Q: What does ML-DFT (r2SCAN) give for Si₁₇.₉Ti₁₀Al₆.₅O₆₅.₆ glass (remark: a learned potential made the glass)?
A: The formation energy per atom is -2.98 eV atom⁻¹.

Task: estimate the ML-DFT (r2SCAN) result for Si₃₃.₃Al₃.₇O₄₄.₇N₁₈.₃ glass (remark: a learned potential made the glass).
Answer: formation energy per atom -2.29 eV atom⁻¹

Task: estimate the ML-r2SCAN+D3 result for amorphous Si14Sb30Te56 (remark: a learned potential made the glass).
Answer: formation energy per atom 0.03 eV atom⁻¹

Task: estimate the ML-r2SCAN+D3 result for GeSiTe glass (atomic ratio Ge:Si:Te = 39:29:32) (remark: a learned potential made the glass).
Answer: formation energy per atom 0.04 eV atom⁻¹

Task: estimate the ML-r2SCAN+D3 result for amorphous Sb22As8Se70 (remark: a learned potential made the glass).
Answer: formation energy per atom -0.06 eV atom⁻¹

Task: estimate the ML-DFT (r2SCAN) result for Si₂₄.₄Mg₁₂.₄Ti₃.₂O₄₅N₁₅ glass (remark: a learned potential made the glass).
Answer: formation energy per atom -2.43 eV atom⁻¹

Q: What does ML-DFT (r2SCAN) give for La₁₄.₇Si₁₀.₃Ta₉.₂O₆₅.₈ glass (remark: a learned potential made the glass)?
A: The formation energy per atom is -3.31 eV atom⁻¹.

Task: estimate the ML-r2SCAN+D3 result for amorphous Ge45Te7Sb8Se40 (remark: a learned potential made the glass).
Answer: formation energy per atom -0.06 eV atom⁻¹